Neural-network predictions for real and hypothetical materials.

Q: What does ML-r2SCAN give for Ca4CdSi2P2N4 in P42/nnm?
A: The effective mass of electrons in the (001) plane is 0.67 m₀.

Task: estimate the ML-r2SCAN result for Ba9Mg3Si4O20 in P63mc.
Answer: phonon free energy Fph(100 K) 62.4 meV/atom